crystal, symmetry, case, method, remark, result
arsenopyrite iron arsenic sulfide, -, point defect F_S, ML-r²SCAN with HSE06 band edges, further charges may be stable, ε(0/1-) − E_v 1.1 eV
Ga3Y4K3Ge12Se36, "I-4, no. 82", -, ML-HSE06, -, predicted energy gap 2.4 eV
Sc2SrS4, "P21/m, no. 11", -, ML-r2SCAN, -, electron effective mass 0.7 mₑ
Sn3I4Br2, P-3m1, -, ML-r²SCAN+rVV10, -, bulk modulus B_0 15 GPa
In3PO4, "P63, no. 173", "point defect H_i, defect formation energy minimized over growth conditions", ML-r²SCAN with HSE06 band edges, further charges may be stable, midgap formation energy 1.5 eV
Sr5Ge2Se2, "Cmce, no. 64", "point defect V_Se[0], μ_Se at the Se-rich limit", ML-r²SCAN+rVV10, -, energy of formation 5.0 eV
NiTbGe3, "Cmmm, no. 65", (010) slab, ML-r2SCAN, -, specific surface energy 1.5 J m⁻²
"glassy HfO2-Al2O3-La2O3-SrO (16 mol% SrO, 12.9 mol% Al2O3 and 9.8 mol% La2O3, balance HfO2)", -, -, ML-r²SCAN with HSE06's shift, a learned potential made the glass; this method failed a lab check, predicted band gap energy by the Tauc method 5.6 eV
glassy La0.93Sc0.07O1.11N0.26, -, -, ML-r²SCAN+rVV10, a learned potential made the glass, mass density 6.0 g/cm3
film of a-Y0.8Hf0.2O0.97N0.42 on GaN, -, -, ML-r²SCAN with hybrid band edges, a learned potential made the glass; this method failed a lab check, CBO (Y0.8Hf0.2O0.97N0.42 relative to GaN) 1.0 eV
MgHo2Te4, P4/m, -, ML-r²SCAN+rVV10, 4f levels left out, predicted energy gap 1.1 eV
Cd8Te7Se, "F-43m, no. 216", "point defect Pd_Te, defect formation energy minimized over growth conditions", ML-r²SCAN+rVV10 with HSE06 band edges, further charges may be stable, midgap formation energy 2.0 eV